W7Ni12Nb7 [R-3m]; ML-r²SCAN; highest plasma frequency ωp in any direction 2.31 eV
Cu5Sn4 [P1], (01-1) surface; ML-r²SCAN; direction-averaged surface stress (tensile positive) 1.13 N/m
Nb2Ti2SiN3 [P63/mmc], neutral Si vacancy; ML-r²SCAN; M_tot(with vacancy) − M_tot(pristine) 0.003 Bohr magnetons
GaAg2V [P4/mmm]; ML-r²SCAN; elastic modulus c11 152 GPa
GaAs3PtRh3 [I4/mmm]; ML-r²SCAN; √⟨v_F²⟩ 5.43 ×10⁵ m/s
Zn2MnSc3HfY3 [Pm]; ML-r²SCAN; mean imaginary dielectric constant ε₂ due to interband transitions at wavelengths of 800 to 2500 nm 36.7
Rh2Ni7Fe [P-1]; ML-r²SCAN; resistivity scaling figure of merit ρλ for the best axis 9.2 ×10⁻¹⁶ Ω m²
(110) Fe2SBr2 surface [Ibam], from the bulk band edges; ML-HSE; EA 3.87 eV
Ga5Mn [Cmmm]; ML-OFR2; magnitude of the spin polarization at the Fermi level 0.8 %
InAu2Sb2 [Cmcm]; ML-r²SCAN; minimum reflectance of the dip 66.1 %
Ir3Rh3Mg2B4 [Pm]; ML-r²SCAN; optical reflectivity R at 633 nm 46.7 %
Mg3Cu7Si4O22 [Amm2]; ML-r²SCAN; estimated Eg^dir 0.46 eV